Surrogate-model predictions

Q: What does ML-predicted HSE06 give for Ca in place of one Zr atom next to a Be atom at an interstitial site in HfZrO4 [Pc] (an ordered alloy) (remark: shallow levels aren't counted)?
A: The transition level above valence band (0/-2) is 4.75 eV.

Q: What does ML-estimated HSE06 give for the Fe_Al-V_Al complex in rhombohedral LaAlO3 (remark: shallow levels aren't counted)?
A: The -1/-2 thermodynamic level (from VBM) is 1.14 eV.

Task: estimate the surrogate HSE06 result for the first-neighbour pair formed by Al at a site normally held by In and Co at an interstitial site in ZB InP (remark: shallow levels aren't counted).
Answer: +2/+1 charge-state transition energy above the VBM 0.29 eV

Q: What does ML-HSE06 give for the N monovacancy in the first coordination shell of an interstitial Co atom in wurtzite AlN (remark: shallow levels aren't counted)?
A: The (0/-1) level measured from the valence band maximum is 4.46 eV.

Task: estimate the estimated HSE06 result for a V_O vacancy next to a Na atom at an interstitial site in wurtzite BeO [P63mc] (remark: shallow levels aren't counted).
Answer: ε(+1/0) referenced to the valence band edge 6.7 eV

Q: What does ML-estimated hybrid DFT (HSE06) give for a defect pair of a vanadium dopant on a Ge site and a La dopant on a Ge site in zinc-blende Si₀.₅Ge₀.₅ (ordered alloy) (remark: shallow levels aren't counted)?
A: The transition level ε(1+/0) measured from the VBM is 0.31 eV.

Task: estimate the surrogate HSE06 result for a complex of Al substituting for Si and N substituting for O in alpha-quartz SiO2 (remark: shallow levels aren't counted).
Answer: transition level above valence band (-1/-2) 5.37 eV

Q: What does surrogate HSE06 give for the Na_Ga-Cr_i pair in wurtzite GaN (remark: shallow levels aren't counted)?
A: The 0/-1 charge-state transition energy above the VBM is 2.86 eV.

Q: What does ML-predicted HSE06 give for the Ba_B-V_N complex in h-BN [P63/mmc] (remark: shallow levels aren't counted)?
A: The +1/0 thermodynamic level (from VBM) is 1.47 eV.

Q: What does ML-estimated HSE06 give for the nearest-neighbour pair of an extra O atom between lattice sites and an interstitial F atom in C [Fd-3m] (remark: shallow levels aren't counted)?
A: The transition level above valence band (0/-1) is 0.43 eV.

Task: estimate the ML-estimated HSE06 result for N on C's site next to Nb on Si's site in 3C-SiC (remark: shallow levels aren't counted).
Answer: transition level for +2/+1 relative to the VBM 1.13 eV

Task: estimate the estimated HSE06 result for the F_O-Se_O complex in alpha-Al2O3 [R-3c] (remark: shallow levels aren't counted).
Answer: +3/+2 charge-state transition energy above the VBM 1 eV

Task: estimate the estimated HSE06 result for barium substituting for aluminum beside boron at an aluminum site in zinc-blende AlAs [F-43m] (remark: shallow levels aren't counted).
Answer: thermodynamic charge transition level (0/-1) from the valence band 0.89 eV

Q: What does surrogate HSE06 give for P substituting for O next to Y replacing a Ti atom in rutile TiO2 (remark: shallow levels aren't counted)?
A: The ε(+6/+4) above the valence band maximum is 1.42 eV.

Q: What does ML-predicted HSE06 give for Ag on La's site next to Ti on La's site in hexagonal La2O3 [P-3m1] (remark: shallow levels aren't counted)?
A: The -2/-3 charge-state transition energy above the VBM is 4.62 eV.

Task: estimate the ML-predicted HSE06 result for the nearest-neighbour pair of one C atom in place of a host Si atom and Y on the Si sublattice in zircon-type ZrSiO4 (remark: shallow levels aren't counted).
Answer: E(+2/+1) − E_VBM 0.27 eV